Learned estimates of DFT results for materials that may not exist:

We ran ML-r2SCAN with HSE06's shift on amorphous 79.8SiO2-8.4Al2O3-7.9MgO-3.9P2O5 (mol%) (remark: a learned potential made the glass; this method failed a lab check) and found that its estimated optical band gap (Tauc) is 7.0 eV.
When a-Ge22Sb36Ga6Te36 is calculated with ML-r2SCAN with HSE06's shift (remark: a learned potential made the glass; this method failed a lab check), the estimated optical band gap (Tauc) is 0.4 eV.
We ran ML-r2SCAN with HSE06's shift on amorphous Si81Li14Mg5 oxide (remark: a learned potential made the glass; this method failed a lab check) and found that its estimated optical band gap (Tauc) is 7.2 eV.
We ran ML-r2SCAN with HSE06's shift on amorphous 53SnO2-26ZnO-11WO3-10ZrO2 (mol%) (remark: a learned potential made the glass; this method failed a lab check) and found that its estimated optical band gap (Tauc) is 3.3 eV.
When amorphous Ga5Se77S18 is calculated with ML-r2SCAN with HSE06's shift (remark: a learned potential made the glass; this method failed a lab check), the estimated optical band gap (Tauc) is 1.5 eV.
When amorphous Ti56Co44 oxide is calculated with ML-r2SCAN with HSE06's shift (remark: a learned potential made the glass; this method failed a lab check), the estimated optical band gap (Tauc) is 3.9 eV.
When amorphous 57.7BaO-14.7La2O3-13.5Bi2O3-14.1GeO2 (mol%) is calculated with ML-r2SCAN with HSE06's shift (remark: a learned potential made the glass; this method failed a lab check), the estimated optical band gap (Tauc) is 3.6 eV.
We ran ML-r2SCAN with HSE06's shift on a-Ge15Sb35S50 (remark: a learned potential made the glass; this method failed a lab check) and found that its estimated optical band gap (Tauc) is 1.0 eV.